Learned estimates of DFT results for possibly hypothetical materials (not calculations):

With ML-r2SCAN+rVV10 with HSE06 band edges, we obtain for the ZrCoBi(110) [F4̄3m]/Al₂O₃(011̄2) [R3̄c] interface a valence offset (film less substrate) of 4.00 eV.
With ML-r2SCAN+rVV10 with HSE06 band edges, we obtain for the Bi₂Al₄O₉(010) [Pbam]/AgAlTe₂(103) [I4̄2d] interface a valence offset (film less substrate) of -2.29 eV.
Calculations on the BaF₂(110) [Fm3̄m]/NdYO₃(100) [Pnma] interface, fit 2 with ML-r2SCAN+rVV10 with HSE06 band edges (remark: 4f levels left out) yield a valence offset (film less substrate) of -3.48 eV.
Calculations on the LiBr(100) [Fm3̄m]/Ba₂HfS₄(001) [I4/mmm] interface with ML-r2SCAN+rVV10 with HSE06 band edges yield a valence offset (film less substrate) of -1.31 eV.
With ML-r2SCAN+rVV10 with HSE06 band edges, we obtain for Fm-3m BaO(100) on F-43m InP(110) a valence offset (film less substrate) of -1.01 eV.
With ML-r2SCAN+rVV10 with HSE06 band edges, we obtain for the SrF₂(110) [Fm3̄m]/Si(111) [Fd3̄m] interface a valence offset (film less substrate) of -5.69 eV.
Calculations on P63mc BeO(10-10) on P42/mnm SnO2(100) with ML-r2SCAN+rVV10 with HSE06 band edges yield a valence offset (film less substrate) of 0.26 eV.
With ML-r2SCAN+rVV10 with HSE06 band edges, we obtain for the KBr(100) [Fm3̄m]/GaSe(0001) [P6̄m2] interface a valence offset (film less substrate) of -1.22 eV.
With ML-r2SCAN+rVV10 with HSE06 band edges, we obtain for the GeO₂(101) [P4₂/mnm]/BaAu₂P₄(001) [Fddd] interface a valence offset (film less substrate) of -2.97 eV.
With ML-r2SCAN+rVV10 with HSE06 band edges, we obtain for Fm-3m ZrO2(110) on Pnnm FeSe2(101) a valence offset (film less substrate) of -1.62 eV.
With ML-r2SCAN+rVV10 with HSE06 band edges, we obtain for the TbNiSb(100) [F4̄3m]/ZnGeN₂(010) [Pna2₁] interface (remark: 4f levels left out) a valence offset (film less substrate) of 2.08 eV.
With ML-r2SCAN+rVV10 with HSE06 band edges, we obtain for the GeS(100) [Pnma]/SnS(100) [Pnma] interface a valence offset (film less substrate) of -0.28 eV.
Calculations on the RuGa₂(001) [Fddd]/ZnO(0001)B [P6₃mc] interface, fit 3 with ML-r2SCAN+rVV10 with HSE06 band edges yield a valence offset (film less substrate) of 2.61 eV.
Calculations on the CdS(110) [F4̄3m]/RuS₂(100) [Pa3̄] interface, fit 2 with ML-r2SCAN+rVV10 with HSE06 band edges yield a valence offset (film less substrate) of -0.40 eV.
Calculations on R-3m NaHoS2(10-14) on F-43m TiPtGe(110) with ML-r2SCAN+rVV10 with HSE06 band edges (remark: 4f levels left out) yield a valence offset (film less substrate) of -2.13 eV.
Calculations on F-43m BN(110) on R-3m TlErS2(0001) with ML-r2SCAN+rVV10 with HSE06 band edges (remark: 4f levels left out) yield a valence offset (film less substrate) of -3.90 eV.